| Crystal | Symmetry | System | Method | Remark | Result |
|---|---|---|---|---|---|
| intermetallic Ti6AuGa5 | Immm | - | ML-r2SCAN meta-GGA | - | modulus of rigidity 73 GPa |
| Tl (0001) on top of HfO2 (001) (tetragonal zirconia structure) | - | - | ML-r²SCAN+rVV10 | this method failed a lab check | reversible work per unit area to separate the interface into two free surfaces 0.4 J m⁻² |
| Pb (111) on top of MoB2 (10−14) (rhombohedral MoB2 type) | - | - | ML-r²SCAN+rVV10 | this method failed a lab check | reversible work per unit area to separate the interface into two free surfaces 1.6 J m⁻² |
| Bi on amorphous ZrO2 with 2 O/nm² between them | - | - | ML-r2SCAN meta-GGA | a learned potential made the glass | W_sep (unrelaxed) 1.4 J m⁻² |
| (11-20) intermetallic Mg3Pt2Zn4 surface | R-3m | - | ML-r2SCAN meta-GGA | - | work function 4.1 eV |
| La3NiSiS7 | P1 | - | ML-r2SCAN meta-GGA | - | modulus of rigidity 30 GPa |
| Fm-3m ThN(100) on Pnma Sb2Se3(101) | - | - | ML-r²SCAN+rVV10 with HSE06 band edges | this method failed a lab check | electron Schottky barrier 0.3 eV |
| copper vanadium oxide (Cu5V2O10) | P-3m1 | (11-20) face | ML-r2SCAN meta-GGA | - | surface energy σ 0.6 J m⁻² |